Surrogate-model predictions

| compound | symmetry | system | functional | result |
|---|---|---|---|---|
| m-HfO2 | - | extra Be atom between lattice sites paired with N at an interstitial site at nearest-neighbour distance | surrogate HSE06 | energy lowering upon pairing, Be_i(+2) + N_i(+2) → Be_i–N_i(+4) -0.63 eV |
| diamond cubic Si | Fd-3m | one Cr atom in an interstitial position and a single F interstitial side by side | ML-estimated HSE06 | defect-pair binding energy for Cr_i(+1) + F_i(-1) → Cr_i–F_i(0) 1.06 eV |
| zircon-type ZrSiO4 | - | nearest-neighbour pair of an extra Cr atom between lattice sites and Ni substituting for Zr | ML-predicted HSE06 | fixed-charge binding energy for Ni_Zr(-1) + Cr_i(+3) → Ni_Zr–Cr_i(+2) 2.54 eV |
| InGaZnO4 | P2/m | Si in place of one Ga atom beside Ge in place of one Ga atom, an ordered alloy | ML-estimated HSE06 | binding energy for E_F pinned at the conduction band's bottom -0.3 eV |
| cuprite Cu2O | - | Cl-on-O substitution and the Ba_Cu substitutional defect side by side | ML-predicted HSE06 | binding energy evaluated at mid-gap 0.2 eV |
| wurtzite AlN | - | As at a site normally held by N as a nearest neighbour of H at an interstitial site | ML-HSE06 | energy lowering upon pairing, As_N(+1) + H_i(+1) → As_N–H_i(+2) -0.18 eV |
| SiGe, ordered as zinc blende (the real alloy is random) | - | extra, interstitial O atom beside F in place of one Si atom | ML-HSE06 | binding energy (attraction positive) for F_Si(-1) + O_i(0) → F_Si–O_i(-1) 1.17 eV |
| 2H-WSe2 | P63/mmc | Mg_W-Li_i complex | ML-HSE06 | Fermi-level-dependent binding energy at the conduction band's bottom 1.31 eV |
| hexagonal La2O3 | - | Cr_i defect and a single Zn atom replacing La on neighbouring sites | surrogate HSE06 | charge-conserving binding energy for Zn_La(-1) + Cr_i(+1) → Zn_La–Cr_i(0) 1.05 eV |
| 4H-SiC | - | Pt substituting for C and a single F interstitial on neighbouring sites | ML-predicted HSE06 | association energy for Pt_C(+1) + F_i(+1) → Pt_C–F_i(+2) 1.61 eV |
| germanium | - | interstitial fluorine beside substitutional tin on the germanium sublattice | ML-HSE06 | binding energy (positive if they attract) (Fermi level at the conduction band's bottom) -0.01 eV |
| zinc-blende AlAs | - | complex of iron replacing an aluminum atom and substitutional magnesium on the aluminum sublattice | ML-estimated HSE06 | binding energy of the -2 complex -0.31 eV |